Estimates, from a fitted model

For each compound: ML-estimated average atomic volume [Å³/atom]; ML-estimated enthalpy of formation ΔH_f [eV/atom]
Ga6MnTb4Ge6 = 18.9 -0.58
CuScCa3O6 (R-3c) = 12.4 -2.89
Sr2HN = 19.7 -0.74
TbMg0.95Y0.05In (P-62m) = 25 -0.49
SnH6Au2P6Sb4 = 18.9 0.01
HfPd1.9Pt0.1Al = 16.0 -0.89
Ag3Ce2CsSe5 = 27 -1.31
TaTi2 = 17.6 -0.02